# Neural-network predictions for possibly hypothetical materials (not calculations)

* La3TaV2O9 (10-1) [#14]: ML-r2SCAN+U estimated Eg,surf 0.96 eV
* ordered Mg0.5Cd0.5SnS3O12 [#15], T/K = 300: ML-DFT (r2SCAN) κ-weighted median phonon relaxation time 3.60 ps
* Ga3Mo [#62]: ML-DFT (r2SCAN) energy of the lowest plasmon mode 16.6 eV
* TaPt3 [Pm-3m]: ML-DFT (r2SCAN) modulus of hydrostatic compression 271 GPa
* TiIr8Nb2 [P-4m2]: ML-DFT (r2SCAN) estimated Eg^SOC 0.00 eV
* NpBr2Cl3 [#44]: ML-r2SCAN+rVV10 C11 34 GPa
* Ga2Ti3O7 [#11]: ML-hybrid DFT (HSE06) real part of the refractive index 2.33
* BiCu3O4 [#72], O monovacancy, under the most favorable growth conditions for the defect: ML-r2SCAN with HSE06 band edges (remark: further charges may be stable) formation energy (charge +1, Fermi level at VBM) 0.75 eV
* Lu6Mg2Cd3S14 [#2]: ML-DFT (r2SCAN) estimated direct band gap 2.44 eV
* CaV2(PO4)2 [#15]: ML-r2SCAN+U C33 156 GPa
* Hf4CrZn3 [#123]: ML-DFT (r2SCAN) DOS(EF) 0.489 per eV per atom
* Zn2ZrTiO6 [#225]: ML-DFT (r2SCAN) electronic polarizability αe 14.7 Å³ per formula unit